Estimates for ideal, clean interfaces

[ML-estimated r²SCAN+rVV10] orthorhombic PtGe2(110)/tetragonal Ta2B(211) interface: work of separation = 3.02 J/m²
[ML-estimated r²SCAN+rVV10] cubic Ir3Ge7(110)/tetragonal CdAs2(110) interface (remark: this method failed a lab check: work of separation): work of separation = 1.24 J/m²
[ML-estimated r²SCAN+rVV10] hexagonal NiSb(0001)/hexagonal Ti(10-10) interface: work of separation = 4.57 J/m²
[ML-estimated r²SCAN+rVV10] B1 KF(100)/trigonal CaO2H2(0001) interface: work of separation = 0.38 J/m²
[ML-estimated r²SCAN+rVV10] cubic LaP(100)/cubic CoO(100) interface: work of separation = 1.02 J/m²
[ML-estimated r²SCAN+rVV10] hexagonal TaB2(10-12)/antifluorite Ir2P(100) interface: work of separation = 5.53 J/m²
[ML-estimated r²SCAN+rVV10] rutile-type IrO2(100)/cubic CaO(100) interface (remark: this method failed a lab check: work of separation): work of separation = 0.98 J/m²
[ML-estimated r²SCAN+rVV10] MgCu2-type YNi2(100)/columbite-type CaNb2O6(010) interface (remark: this method failed a lab check: work of separation): work of separation = 1.97 J/m²
[ML-estimated r²SCAN+rVV10] orthorhombic CaTi2O4(001)/tetragonal MoSi2(001) interface: work of separation = 1.85 J/m²
[ML-estimated r²SCAN+rVV10] Im-3m Mo(110) on Fm-3m MgSe(100) (remark: this method failed a lab check: work of separation): work of separation = 1.63 J/m²
[ML-estimated r²SCAN+rVV10] cubic MgPd(111)/hexagonal Ru(10-10) interface: work of separation = 3.44 J/m²
[ML-estimated r²SCAN+rVV10] rhombohedral NiS(11-20)/A15 Nb3Te(100) interface: work of separation = 3.42 J/m²